Approximate values from a learned model for possibly hypothetical materials

Q: What does ML-GGA-PBEsol give for the (101) surface of Fe3TiN4 (I-42m)?
A: The surface formation energy is 1.7 J m-2.

Task: estimate the ML-r²SCAN result for O4 Po1 Sc1 (P43212, no. 96) (300 K).
Answer: isotopically pure lattice thermal conductivity 2.9 W/(m·K)

Task: estimate the ML-r²SCAN result for the (001) face of O4 Sr1 Te1 (I41/a, no. 88).
Answer: valence band maximum below the vacuum level 7.5 eV

Task: estimate the ML-r²SCAN with hybrid band edges result for the a-PYO4/Si interface (remark: a learned potential made the glass; this method failed a lab check).
Answer: conduction band offset E_c(PYO4) − E_c(Si) 3.0 eV

Task: estimate the ML-r²SCAN+rVV10 result for Cs2Mn3Te4 (Ibam) (at 300 K).
Answer: isotopically pure lattice thermal conductivity 1.0 W/(m·K)

Task: estimate the ML-r²SCAN result for the (0001) surface of SiVTa (P3m1).
Answer: surface formation energy 2.7 J m-2

Task: estimate the ML-r²SCAN result for Ba1 O4 Tb2 (P3m1, no. 156).
Answer: static dielectric constant ε_0 20

Task: estimate the ML-r²SCAN result for Nb2MoGa (Fm-3m).
Answer: enthalpy of formation -0.1 eV per atom

Q: What does ML-r²SCAN, quasi-harmonic to first order give for Rb2LiAl6N3O6 (Pmc21)?
A: The average linear CTE at room temperature (r2SCAN) is 7 ppm/°C.

Task: estimate the ML-r²SCAN with HSE06's shift result for amorphous In63Ni20Ge17 oxide (remark: a learned potential made the glass; this method failed a lab check).
Answer: predicted optical band gap (Tauc) 2.4 eV

Task: estimate the ML-r²SCAN with HSE06 band edges result for Pd3P on diamond(001) (remark: this method failed a lab check).
Answer: Schottky barrier height for electrons 4.4 eV

Q: What does ML-r²SCAN+rVV10 with HSE06 band edges give for the interface between Rh (001) and γ-LiAlO2-structured LiAlO2 (100)?
A: The Schottky barrier height for electrons is 2.7 eV.

Q: What does ML-r²SCAN give for the (01-15) surface of YSc2Fe9 (R-3m)?
A: The work function Φ is 3.6 eV.

Task: estimate the ML-r²SCAN result for the Si–C antisite pair in C1 O6 Si2 (P21/c, no. 14) (charge: 0).
Answer: antisite pair formation energy (nearby sites) 2.9 eV

Q: What does ML-r²SCAN+rVV10 with HSE06 band edges give for a LaNi2 (111) (Fd-3m)/SrMoO4 (112) (I41/a) stack (remark: this method failed a lab check)?
A: The Schottky barrier height for electrons is 0.5 eV.

Q: What does ML-r²SCAN give for the (114) face of As2 P1 Pt4 Rb2 (I-4m2, no. 119)?
A: The CO adsorption energy (r2SCAN) is -1.6 eV.

Q: What does ML-r²SCAN+rVV10 give for amorphous Ti0.64Nb0.18La0.18Ox (remark: a learned potential made the glass)?
A: The formation energy relative to the pure elements is -3.3 eV per atom.

Task: estimate the ML-r²SCAN+rVV10 result for the (001) face of Ag2 Sc1 Se4 Y1 (P2/m, no. 10).
Answer: valence band maximum below the vacuum level 5.0 eV

Q: What does an ML model of a dielectric-dependent hybrid + spin-orbit coupling give for the β-Al1.25In0.5Ga0.25O3/β-Al1.5In0.25Ga0.25O3 interface on a (010) β-Al0.25In0.5Ga1.25O3 substrate (remark: this method failed a lab check)?
A: The valence band offset E_v(β-Al1.25In0.5Ga0.25O3) − E_v(β-Al1.5In0.25Ga0.25O3) is 0.0 eV.

Task: estimate the ML-r²SCAN with HSE06 band edges result for a N substitutional on O (NO) in Ca1 Mo1 O4 (Cc, no. 9) (remark: further charges may be stable).
Answer: ε(-1/0) − E_v 2.1 eV

Q: What does ML-r²SCAN with HSE06 band edges give for c-BN (001) covered by ZrPt3 (remark: this method failed a lab check)?
A: The Schottky barrier height for electrons is 3.6 eV.

Q: What does ML-r²SCAN on a learned potential's paths give for Cu migration by the vacancy mechanism in FeCu3 (Pm-3m) (path: the easiest)?
A: The barrier height for migration is 0.7 eV.

Q: What does ML-r²SCAN+rVV10 give for In2 S2 Te1 (I41md, no. 109) (remark: without LO-TO splitting)?
A: The ω_max(Γ) is 339 cm-1.

Task: estimate the ML-HSE result for a Cu interstitial defect (Cu(i)) in Be1 Te1 (P63mc, no. 186) (remark: further charges may be stable).
Answer: ε(0/+1) − E_v 2.1 eV